Formula  Space group  System  Method  Remark  (+1/0) donor level above the valence band [eV]
Cu₂BeSiS₄  I4̄2m  Cr atom occupying a Cu lattice site  ML-DD-RSH-CAM  further charges may be stable  1.53
BeSiP₂  Pna2₁  Si antisite on the Be site  ML-DD-RSH-CAM  further charges may be stable  1.82
Ga₂AlSb₃  I4̄m2  Se atom occupying a Sb lattice site  ML-r2SCAN+rVV10 with HSE06 band edges  further charges may be stable  1.07
Hf₂ON₂  P1  Si atom occupying a N lattice site  ML-HSE06  further charges may be stable  2.16
CaAgScS₃  P2₁/m  Pm atom occupying a Ca lattice site  ML-r2SCAN with HSE06 band edges  further charges may be stable; 4f levels left out  1.50
NaErO₂  C2/c  Sc atom occupying an Er lattice site  ML-HSE06  further charges may be stable; 4f levels left out  0.48
BaAu₂SnS₄  C222₁  H interstitial defect  ML-r2SCAN+rVV10 with HSE06 band edges  further charges may be stable  0.95
Zr3GeO8  I-42m  N on O's site  ML-r2SCAN with HSE06 band edges  further charges may be stable  1.54
Sr8PtGe2O14  C2  O vacancy  ML-HSE06  further charges may be stable  1.13
HgGa₄P₄Se  R3m  Si atom occupying a Ga lattice site  ML-HSE06  further charges may be stable  1.62
FrCu2BrCl2  P21/m  Fr on Br's site  ML-HSE06  further charges may be stable  1.33
Ca₃Al₃TaSn₂O₁₄  P321  W atom occupying a Ta lattice site  ML-HSE06  further charges may be stable  3.93
Ag₃BO₃  R3̄c  Sr atom occupying an Ag lattice site  ML-DD-RSH-CAM  further charges may be stable  2.91
Cu₂InAlTe₄  I4̄  Sn atom occupying an In lattice site  ML-HSE06  further charges may be stable  0.80
Cu₂HgIn₂S₅  Cm  Cl atom occupying a S lattice site  ML-HSE06  further charges may be stable  0.70
ScAlO₃  Pbca  native O interstitial  ML-HSE06  further charges may be stable  0.99
Tl₂HfTe₃  P2₁/m  Co atom occupying a Te lattice site  ML-r2SCAN with HSE06 band edges  further charges may be stable  0.06
BaLa₂ZnS₅  I4/mcm  Cl atom occupying a S lattice site  ML-r2SCAN with HSE06 band edges  further charges may be stable  2.31
Rb₃Ac(BO₃)₂  P3̄m1  B antisite on the Ac site  ML-r2SCAN with HSE06 band edges  further charges may be stable  1.05
inverse spinel MgIn₂O₄  P4₁22  C atom occupying an O lattice site  ML-r2SCAN with HSE06 band edges  further charges may be stable  2.46
Ag₂CdSiTe₄  I4̄2m  F atom occupying a Te lattice site  ML-HSE06  further charges may be stable  1.12
H₃₂C₂₃N₃ClO₆  P1̄  O vacancy  ML-r2SCAN with HSE06 band edges  further charges may be stable  0.43
P₂Pt₃Se₈  Pbam  vanadium atom occupying a Pt lattice site  ML-DD-RSH-CAM  further charges may be stable  0.46
YSc₂N₃  P3̄m1  H interstitial defect  ML-r2SCAN with HSE06 band edges  further charges may be stable  0.90
CuIn3P2Te2  P-4m2  Sn on In's site  ML-DD-RSH-CAM  further charges may be stable  0.93
CuPdP₂O₇  P1̄  native O interstitial  ML-HSE06  further charges may be stable  0.55
CaAu₂O₄  I4₁/a  N atom occupying an O lattice site  ML-HSE06  further charges may be stable  0.42
SrSe  Fm3̄m  Br atom occupying a Se lattice site  ML-HSE06  further charges may be stable  3.04
Cu₂CdGeSe₄  I4̄2m  Cr atom occupying a Cu lattice site  ML-r2SCAN with HSE06 band edges  further charges may be stable  0.67
Ca₂Tl₆Ge₂Pt₃Se₁₀  Fdd2  native Pt interstitial  ML-HSE06  further charges may be stable  0.33
Mg₃V₂O₈  R3̄m  Mn atom occupying a vanadium lattice site  ML-r2SCAN with HSE06 band edges  further charges may be stable  2.05
LiMnP  R-3m  P vacancy  ML-r2SCAN with HSE06 band edges  further charges may be stable  1.09